Estimates, from a fitted model

# ML-estimated tensile modulus [GPa]; ML-estimated total thermal conductivity [W/m·K]
N6Bi7, 90 5.9
CeCu2Si0.2Ge1.8, 140 16.7
Mo0.64Zr0.36C, 410 24.5
Ta2.2Ti5.8O0.02, 73 11.6
TiC0.14N0.6545O0.1155, 410 27.1
Cr3.95Ni2.05, 260 9.3
TlPd, 76 41.7
CdHo2Ge2, 130 14.5
cubic Ca0.3Eu0.7 (Fm-3m), 19 3.84
Co3.4Mn0.6, 210 60
Cr0.25Fe0.75O0.97, 160 4.98
NaSi3, 66 6.6
Si0.05Pb0.95O, 46 1.63
Ba9Li3Ta4P3O28, 150 1.79
Zr0.9V0.1C, 400 19.8
Ta0.14Fe0.86, 230 16.1
Tb2AlC0.71O0.29, 150 6.8
NiSiZr3, 170 10.0
Ir2Gd2S7, 130 4.10
Ba0.8Sr0.2Si, 57 1.08
KSi10, 130 19.3
MoCr2B4, 460 31.3
Al2.7528Sn0.1757Cu2.0495Pt0.022, 150 49.0
IrI4O12, 50 1.73
Ti2AlC0.6N0.4, 290 30.9
Rb2S0.94Se0.06, 20 1.56
Ba0.42Ni4Sb9.95Sn2.05, 110 12.2
Sr3CdGe2, 63 0.90
TiGd2Al2SrO9, 250 2.00
Sn2Zr2GeC, 170 20.7
Ti0.1445Rh0.0255Ta0.79V0.04C, 490 23.0
Pr4Rb, 21 7.2